Estimates, from a fitted model

For each compound: ML-estimated E_g [eV]; ML-estimated atomic volume [Å³]; ML-estimated Debye temperature Θ_D [K]; ML-estimated melting temperature T_m [K]; ML-estimated CTE [10⁻⁶/K]
Cs2AgBiBr5.8I0.2 = 2.17 36.5 135 814 25.4
CsPbI0.5Cl2.5 (Pnma, No. 62) = 2.56 36.1 137 794 28.8
BaHgTe2 = 1.08 35.7 145 1106 16.6
Li7Ni2S6 = 1.62 16.34 388 1205 22.1
Tl2PtSe3 = 0.70 25.2 142 938 14.9
CaTa3.6Nb0.4O11 = 4.30 12.80 385 1950 4.9
F4I4Nb3 (P-3m1, No. 164) = 0.98 23.5 180 1050 17.5
Ba2.91Ca0.09Ir2MgO9 = 0.34 13.71 351 1680 11.2